{"compound": "ThFeSi", "space_group": "P4/nmm, tetragonal", "method": "ML-r²SCAN", "remark": "without LO-TO splitting", "highest optical phonon frequency at Γ [cm⁻¹]": 321}
{"compound": "LiAg3Mo4S12", "space_group": "P21/c", "method": "ML-r²SCAN+rVV10", "remark": "without LO-TO splitting", "highest optical phonon frequency at Γ [cm⁻¹]": 494}
{"compound": "PbBi₃", "space_group": "Pmma, orthorhombic", "method": "ML-r²SCAN", "remark": "without LO-TO splitting", "highest optical phonon frequency at Γ [cm⁻¹]": 121}
{"compound": "Zn3Te2O9", "space_group": "P21/m", "method": "ML-HSE06", "remark": "without LO-TO splitting", "highest optical phonon frequency at Γ [cm⁻¹]": 834}
{"compound": "Rb₃SbS₃", "space_group": "P2₁3, cubic", "method": "ML-r²SCAN+rVV10", "remark": "without LO-TO splitting", "highest optical phonon frequency at Γ [cm⁻¹]": 341}
{"compound": "CaZnHf₂N₄", "space_group": "Cmcm, orthorhombic", "method": "ML-r²SCAN", "remark": "without LO-TO splitting", "highest optical phonon frequency at Γ [cm⁻¹]": 772}
{"compound": "CaLuAlSiO6", "space_group": "C2", "method": "ML-r²SCAN", "remark": "without LO-TO splitting", "highest optical phonon frequency at Γ [cm⁻¹]": 967}
{"compound": "Ba₂LiCu₂BO₃F₆", "space_group": "P6₃/m, hexagonal", "method": "ML-r²SCAN", "remark": "without LO-TO splitting", "highest optical phonon frequency at Γ [cm⁻¹]": 1294}
{"compound": "BeZnAg₂GeS₅", "space_group": "C2/c, monoclinic", "method": "ML-r²SCANh", "remark": "without LO-TO splitting", "highest optical phonon frequency at Γ [cm⁻¹]": 539}
{"compound": "CrCd₇FePb₂", "space_group": "Pm, monoclinic", "method": "ML-r²SCAN", "remark": "without LO-TO splitting", "highest optical phonon frequency at Γ [cm⁻¹]": 212}
{"compound": "Be2Si12SnPtO30", "space_group": "P-4", "method": "ML-r²SCAN", "remark": "without LO-TO splitting", "highest optical phonon frequency at Γ [cm⁻¹]": 1226}
{"compound": "CsLa5Ge2Te4", "space_group": "Cc", "method": "ML-r²SCAN+rVV10", "remark": "without LO-TO splitting", "highest optical phonon frequency at Γ [cm⁻¹]": 171}
{"compound": "LuScAl₂S₆", "space_group": "Cm, monoclinic", "method": "ML-r²SCAN+rVV10", "remark": "without LO-TO splitting", "highest optical phonon frequency at Γ [cm⁻¹]": 478}
{"compound": "Ca₃O(CO₄)", "space_group": "Cmcm, orthorhombic", "method": "ML-r²SCAN", "remark": "without LO-TO splitting", "highest optical phonon frequency at Γ [cm⁻¹]": 1658}
{"compound": "SrCaBN₂F", "space_group": "P-3m1, trigonal", "method": "ML-r²SCAN+U", "remark": "without LO-TO splitting", "highest optical phonon frequency at Γ [cm⁻¹]": 1828}
{"compound": "AgIn₄FeTe₈", "space_group": "P-42m, tetragonal", "method": "ML-r²SCAN+rVV10", "remark": "without LO-TO splitting", "highest optical phonon frequency at Γ [cm⁻¹]": 209}
{"compound": "Ba₂Sr₄Ti₉O₂₄", "space_group": "C2/m, monoclinic", "method": "ML-PBE0", "remark": "without LO-TO splitting", "highest optical phonon frequency at Γ [cm⁻¹]": 879}
{"compound": "SrAuScS3", "space_group": "Pnma", "method": "ML-r²SCAN", "remark": "without LO-TO splitting", "highest optical phonon frequency at Γ [cm⁻¹]": 343}
{"compound": "CaZnRu3Au", "space_group": "Cmcm", "method": "ML-r²SCAN", "remark": "without LO-TO splitting", "highest optical phonon frequency at Γ [cm⁻¹]": 280}
{"compound": "Sb₂Se", "space_group": "P-3m1, trigonal", "method": "ML-r²SCAN+rVV10", "remark": "without LO-TO splitting", "highest optical phonon frequency at Γ [cm⁻¹]": 185}
{"compound": "YTi₃Ir₅Os", "space_group": "P6/mmm, hexagonal", "method": "ML-r²SCAN", "remark": "without LO-TO splitting", "highest optical phonon frequency at Γ [cm⁻¹]": 331}
{"compound": "Ca₃AsBS₃", "space_group": "P6₃/mmc, hexagonal", "method": "ML-r²SCAN", "remark": "without LO-TO splitting", "highest optical phonon frequency at Γ [cm⁻¹]": 986}
{"compound": "Cu3NbSeS3", "space_group": "R3m", "method": "ML-r²SCAN", "remark": "without LO-TO splitting", "highest optical phonon frequency at Γ [cm⁻¹]": 433}
{"compound": "SiCrO₃F", "space_group": "C2/m, monoclinic", "method": "ML-r²SCAN", "remark": "without LO-TO splitting", "highest optical phonon frequency at Γ [cm⁻¹]": 1042}
{"compound": "In(NH₃)F₃", "space_group": "R3c, rhombohedral", "method": "ML-r²SCAN", "remark": "without LO-TO splitting", "highest optical phonon frequency at Γ [cm⁻¹]": 3325}
{"compound": "RhRuP₄", "space_group": "P2/m, monoclinic", "method": "ML-r²SCAN", "remark": "without LO-TO splitting", "highest optical phonon frequency at Γ [cm⁻¹]": 482}
{"compound": "TiWC", "space_group": "C222₁, orthorhombic", "method": "ML-r²SCAN", "remark": "without LO-TO splitting", "highest optical phonon frequency at Γ [cm⁻¹]": 730}
{"compound": "Ca₂SiGe₇O₁₈", "space_group": "P321, trigonal", "method": "ML-r²SCAN", "remark": "without LO-TO splitting", "highest optical phonon frequency at Γ [cm⁻¹]": 969}
{"compound": "SrSn₂Sb₂", "space_group": "R-3m, rhombohedral", "method": "ML-r²SCAN+rVV10", "remark": "without LO-TO splitting", "highest optical phonon frequency at Γ [cm⁻¹]": 155}
{"compound": "SrCdO₂", "space_group": "Pmmn, orthorhombic", "method": "ML-r²SCAN+U", "remark": "without LO-TO splitting", "highest optical phonon frequency at Γ [cm⁻¹]": 445}
{"compound": "YFeC", "space_group": "P21/c", "method": "ML-r²SCAN", "remark": "without LO-TO splitting", "highest optical phonon frequency at Γ [cm⁻¹]": 738}
{"compound": "RbCa₄Sb₃", "space_group": "P4/mmm, tetragonal", "method": "ML-r²SCAN+rVV10", "remark": "without LO-TO splitting", "highest optical phonon frequency at Γ [cm⁻¹]": 221}